ML-r²SCAN gives Ag3Mg2SbO6 in #167 a shear modulus of 42.5 GPa. ML-r²SCAN predicts that SrCdP2O7 in #2 has a shear modulus of 34.2 GPa.